K$_5$PO (P6$_3$/mmc, #194) | ML-HSE06 | estimated VBM–CBM gap: 1.04 eV
Sr4Y4Co3PRh4 (P3m1) | ML-HSE06 | estimated VBM–CBM gap: 0.00 eV
LiIrS$_2$ (P2/m, #10) | ML-DD-r2SCANH | estimated VBM–CBM gap: 2.02 eV
Sr$_3$RuSb$_3$ (P1, #1) | ML-HSE06 | estimated VBM–CBM gap: 0.00 eV
Zn9Be5ClSi5S20 (I-4) | ML-HSE06 | estimated VBM–CBM gap: 0.09 eV
Y$_7$Sc$_7$BN$_{15}$ (P2$_1$/m, #11) | ML-HSE06 | estimated VBM–CBM gap: 0.82 eV
YPd$_5$Au$_2$ (I4/mmm, #139) | ML-HSE06 | estimated VBM–CBM gap: 0.00 eV
Tm2S3 (R-3c) | ML-GW (G0W0@r2SCAN) (remark: 4f levels left out) | estimated VBM–CBM gap: 4.20 eV
HfAlSb2Pd10 (Pmc21) | ML-HSE06 | estimated VBM–CBM gap: 0.00 eV
Pd6OF11 (P1) | ML-HSE06 | estimated VBM–CBM gap: 1.34 eV
AlVCrTeO$_{10}$ (R3, #146) | ML-HSE06 | estimated VBM–CBM gap: 3.49 eV
SnAs$_2$Te$_4$ (P4$_2$/m, #84) | ML-DD-RSH-CAM with spin-orbit coupling | estimated VBM–CBM gap: 0.72 eV